Properties predicted by machine learning for real and hypothetical materials (not simulated directly):

4H SiC(11-20) with an orthorhombic Cu3Sn(001) overlayer / ML-r²SCAN+rVV10 (remark: this method failed a lab check) / work of separation 1.98 J m⁻²
trigonal Te(10-10) with a cubic RbF(100) overlayer / ML-r²SCAN+rVV10 (remark: this method failed a lab check) / work of separation 0.20 J m⁻²
rhombohedral NaInSe2(10-14) with a tetragonal PdHg(110) overlayer / ML-r²SCAN+rVV10 (remark: this method failed a lab check) / work of separation 0.83 J m⁻²
rhombohedral Al2O3(01-12) with a hexagonal Sr(10-11) overlayer / ML-r²SCAN+rVV10 (remark: this method failed a lab check) / work of separation 1.16 J m⁻²
orthorhombic TaVO5(100) with a tetragonal Sn(100) overlayer / ML-r²SCAN+rVV10 (remark: this method failed a lab check) / work of separation 0.39 J m⁻²
Fm-3m NdS(100) on R-3 ScCl3(0001) / ML-r²SCAN+rVV10 (remark: this method failed a lab check) / work of separation 0.63 J m⁻²
cubic InP(100) with a fcc Au(111) overlayer / ML-r²SCAN+rVV10 (remark: this method failed a lab check) / work of separation 1.76 J m⁻²
cubic RbF(100) with an orthorhombic PtGeSe(010) overlayer, coincidence cell 2 / ML-r²SCAN+rVV10 (remark: this method failed a lab check) / work of separation 0.22 J m⁻²